crystal; symmetry; theory; predicted band gap [eV]
K2Na4Zn2O5; P42/mnm; ML-HSE06; 3.08